Note: every value here is a machine-learned estimate of the named method's result; none was calculated or measured. Some random noise has been added.

The value we adopt for the ML-predicted r2SCAN+rVV10 relaxed work of adhesion of the Rh(001)-on-O-ended delafossite-type PdCoO2(0001) interface carrying S at a dose of 1.1e15 cm^-2 (remark: this method has passed no lab check, and failed one on pairs that react) is about 0.6 J/m2.
In ML-predicted HSE06, the defect-pair binding energy (all species neutral, positive for attraction) associated with the first-neighbour pair formed by La at a site normally held by Si and the Sc interstitial in SiGe (F-43m) is about 2.7 eV.
We report the ML-predicted r2SCAN segregation energy per atom (most stable interface position minus a position inside the semiconductor) for the W_i defect at the boundary between Si(110) and a film of PtAl2 (remark: an idealized interface) as -2.74 eV.
Turning to Pd(001) bonded to rutile-type SnO2(101) with O at a coverage of 0.85 ML in between (remark: this method failed a lab check: a work of adhesion's change between two substrates), the ML-predicted r2SCAN+rVV10 relaxed film-substrate work of separation amounts to 1.6 J/m2.
The value we adopt for the ML-predicted r2SCAN segregation energy (dopant energy at the best interface site minus that inside the semiconductor) of the Zr interstitial located at the SiGe(001)/LaTe (relaxed from COD 4344351) boundary (remark: an idealized interface) is about -2.14 eV.
Applied to an interstitial Ag atom in the first coordination shell of the Na_i defect in bixbyite Y2O3, ML-predicted HSE06 gives the neutral-pair binding energy (positive when the pair is more stable than its separate neutral parts) as 0.8 eV.
Checked the ML-predicted HSE06 interstitial trapping energy for the Ga2V complex in Si with a single Pd interstitial attached (remark: all defects neutral) and got 3.12 eV.
Here the pairing energy (isolated neutral defects minus neutral pair, positive if bound) for Sb substituting for O and S at an interstitial site on neighbouring sites in TiO2 (P42/mnm) is given by ML-predicted HSE06 as about 1.7 eV.
This section concerns the interface between Na(110) and rhombohedral perovskite-type LaAlO3(10-10) containing a sheet density of 1.1e15 B atoms per cm² (remark: this method failed a lab check: a work of adhesion's change between two substrates), whose work of separation in ML-predicted r2SCAN+rVV10 is 1.1 J/m2.
For a single Cl interstitial at an interface site in the TaC/Ge(110) stack (remark: an idealized interface), we find the ML-predicted r2SCAN solute segregation energy (energy with the dopant at its preferred interface site less that with it in the semiconductor) to be -2.42 eV.
